Crystal  Symmetry  System  Method  Remark  Result
Cs5HI4(110)  P4/m, #83  -  ML-r2SCAN+rVV10  -  ionization energy 4.48 eV
ScCr5C4(001)  C2/m, #12  -  ML-r²SCAN  -  work function 3.29 eV
In3AsS6  C2, #5  -  ML-r2SCAN+rVV10  -  shear modulus 17.7 GPa
Ba6Mg3Al3In2Au22  Pm, #6  -  ML-r²SCAN  -  formation energy -0.61 eV/atom
ZnBe4CN2  R-3m  -  ML-r²SCAN  -  formation energy -0.52 eV/atom
monolayer gallium(II) sulfide on an arsenic(0001) electrode  -  -  ML-r2SCAN+rVV10  -  unrelaxed work of separation 0.22 J/m²
germanium/InxGa1−xAs (x = 0.125) heterojunction grown on Si0.75Ge0.25(001)  -  -  ML-HSE06 + SOC  this method failed a lab check  electron barrier from the first layer into the second -0.15 eV
C8H16FeN4Na2O4S2  P21/c  -  ML-HSE06  -  estimated band gap 4.98 eV
Rh4Pd5(301)  I4/mmm, #139  -  an ML model of the study of adsorption in HSE06+D4 (starting from r2SCAN's structures)  -  adsorption energy of OH by HSE06+D4 0.09 eV
TbZrPd6  P4/mmm, #123  -  ML-PBEsol  -  phonon-limited resistivity at 300 K 8.1 μΩ cm
monoclinic niobium diantimonide (10-1)/cubic germanium(111), coincidence cell 2  -  -  ML-r2SCAN+rVV10  this method failed a lab check  work of separation 1.27 J/m²
amorphous PO1.52N0.65/gallium nitride insulator-semiconductor interface  -  -  ML-r2SCAN with hybrid band edges  a learned potential made the glass; this method failed a lab check  electron barrier 4.24 eV
amorphous Si-Mg-O-N (cation ratio Si:Mg = 75:25, N/(N+O) = 0.17)  -  -  ML-r²SCAN  a learned potential made the glass  estimated gap with tail states 3.71 eV
amorphous Hf0.54Nb0.36Zn0.1Ox  -  -  ML-r2SCAN with HSE06's shift  a learned potential made the glass; this method failed a lab check  estimated Tauc gap 4.34 eV
GaAl7N8  Cm  Si on Ga's site  ML-r2SCAN with HSE06 band edges  further charges may be stable  transition level above valence band (+1/0) 5.19 eV
Mn2IrAl  Cmcm, #63  -  ML-r²SCAN  -  estimated band gap 0.00 eV